Within ML-r2SCAN + SOC, NaTe2Y (space group #166) is found to have a conduction band spin-splitting energy of 0.0 meV.